1. NaZnZr$_2$F$_{11}$ [C2/m]: ML-DFT (r2SCAN) average electron effective mass 7.5 mₑ
2. CdZnGe$_2$N$_4$ [I-4]: ML-DFT (r2SCAN) formation energy from the elements -0.18 eV/atom
3. AgPTeO$_6$ [P312]: ML-DFT (r2SCAN) elastic shear modulus 34.0 GPa
4. cubic LaPt$_2$ (100) grown on cubic VH$_2$ (111): ML-r²SCAN+rVV10 (remark: this method failed a lab check) ideal work of separation (W$_{sep}$) 2.09 J/m2
5. Ba$_2$InNbO$_6$ [P2$_1$]: ML-DFT (r2SCAN) κ$_L$ (avg., isotopically pure, 300 K, r2SCAN-BTE) 2.96 W/m-K
6. ZnGeAsP [Cc], vacant As site: ML-hybrid DFT (HSE06) (remark: further charges may be stable) charge-state transition level (0/+1) referenced to the VBM 0.37 eV
7. CaZnV$_2$O$_6$ [P-1]: ML-r²SCAN+U bulk modulus B$_0$ 120 GPa
8. ZrVSi deposited on ZnO (0001): ML-r²SCAN with HSE06 band edges (remark: this method failed a lab check) n-type Schottky barrier -0.79 eV
9. Ba$_3$SrZn$_2$ [P4/mmm]: ML-DFT (r2SCAN) elastic shear modulus 10.7 GPa
10. a-SiO$_2$/a-HfO$_2$ interface with Be–Ga oxide interlayer (cation ratio 50:50): ML-DFT (r2SCAN) (remark: a learned potential made the glass; this method failed a lab check; the HfO2 is largely crystalline) V$_t$ shift 0.127 V
11. a-SiO$_2$/a-HfO$_2$ interface with La–Be oxide interlayer (cation ratio 75:25): ML-DFT (r2SCAN) (remark: a learned potential made the glass; this method failed a lab check; the HfO2 is largely crystalline) V$_t$ shift -0.515 V
12. MnH2C4N2O2 [P21/m]: ML-r²SCAN+rVV10 effective mass of holes 11.3 mₑ
13. a-Lu$_{0.7}$Si$_{0.3}$O$_{1.65}$/GaN heterojunction: ML-r²SCAN with hybrid band edges (remark: a learned potential made the glass; this method failed a lab check) conduction band offset (barrier for electrons) 2.25 eV
14. W$_{24.75}$Sr$_{0.51}$O$_{74.75}$ glass: ML-r²SCAN+rVV10 (remark: a learned potential made the glass) ΔE$_f$ -2.23 eV/atom
15. BaAgZr$_2$F$_{11}$ [I4$_1$/a], Ag and Ba on each other's sites, charge: 0: ML-DFT (r2SCAN) energy required to interchange two atoms on nearby lattice sites 1.01 eV
16. film of rhombohedral InSe (0001) on cubic SrF$_2$ (111): ML-r²SCAN+rVV10 with HSE06 band edges barrier height for holes going from the film to the substrate 3.73 eV
17. ZrNbAlGe [F-43m]: ML-DFT (r2SCAN) bulk modulus B$_0$ 132 GPa
18. monolayer SnS2 on Ti2CCl2: ML-r²SCAN+rVV10 with HSE06 band edges (remark: this method failed a lab check) n-type Schottky barrier 0.25 eV
19. Li$_3$YP$_2$ [P-3m1], Li on the P site: ML-DD-RSH-CAM (remark: further charges may be stable) charge-state transition level (−1/0) referenced to the VBM 0.68 eV
20. (100) BeSnAs$_2$ surface [Pna2$_1$], from the bulk band edges: ML-hybrid DFT (HSE06) IP 5.13 eV
21. ZrGe deposited on diamond (110): ML-r²SCAN with HSE06 band edges (remark: this method failed a lab check) n-type Schottky barrier 4.25 eV
22. Ba$_{24}$LiMgPt$_{15}$ [Imma]: ML-r²SCAN+rVV10 formation energy from the elements -0.66 eV/atom
23. β-Ga$_{1.5}$Al$_{0.5}$O$_3$/β-Ga$_{1.5}$In$_{0.5}$O$_3$ heterojunction, coherently strained to (010)-oriented β-Al$_{0.75}$In$_{0.5}$Ga$_{0.75}$O$_3$: an ML model of a dielectric-dependent hybrid+SOC (remark: this method failed a lab check) barrier height for holes going from the first layer to the second layer 0.08 eV
24. tetragonal Ni$_3$P (110)/hexagonal AlN (10-10) stack: ML-r²SCAN+rVV10 with HSE06 band edges (remark: this method failed a lab check) n-type Schottky barrier 3.05 eV
25. cubic HfN (100) grown on tetragonal CdAs$_2$ (100): ML-r²SCAN+rVV10 (remark: this method failed a lab check) ideal work of separation (W$_{sep}$) 1.53 J/m2
26. (103) Hf$_7$Si$_7$O$_{12}$H$_{10}$ surface [P-4m2]: ML-r²SCAN+rVV10 E$_{surf}$ 1.47 J/m2
27. amorphous Hf56Zr31Ta13 oxide: ML-r²SCAN+rVV10 (remark: a learned potential made the glass) mass density ρ$_m$ 8.10 g/cc
28. Sb [C2/m], dilute Ge solute: ML-r²SCAN+rVV10 enthalpy of dissolution of the solute from its elemental form 0.23 eV
29. D8m W$_5$Si$_3$ (101)/cubic Sc$_2$O$_3$ (110) stack: ML-r²SCAN+rVV10 with HSE06 band edges (remark: this method failed a lab check) n-type Schottky barrier 1.73 eV
30. La$_6$RhAg$_2$C [P2$_1$/c]: ML-DFT (r2SCAN) formation energy from the elements -0.33 eV/atom
31. film of ErH2 on InGaP2 (110): ML-DFT (r2SCAN) interfacial energy -0.10 J/m2
32. (11-23) Ni$_3$Ga$_2$O$_6$ surface [R3m]: ML-DFT (r2SCAN) E$_{surf}$ 1.50 J/m2